Values estimated by a neural network for materials that may not exist (not calculations):

Within ML-r2SCAN+rVV10, P63/mcm Sc5Ge3(0001) on F-43m ZnS(100) (remark: this method failed a lab check) is found to have a work of separation of 2.30 J/m². Within an ML model of a dielectric-dependent hybrid + spin-orbit coupling, KTaO3/SrSn0.25Ti0.75O3 on BaSnO3(001) (remark: this method failed a lab check) is found to have a hole barrier from the first layer into the second of -0.07 eV. Within ML-r2SCAN, a dilute Zr solute in cubic Cr in Im$\bar{3}$m is found to have a heat of solution from its element of 1.79 eV. Within ML-r2SCAN+rVV10, melt-quenched amorphous Al-Hf-Y-O (cation ratio Al:Hf:Y = 65:24:11) (remark: a learned potential made the glass) is found to have a formation energy of -3.43 eV/atom.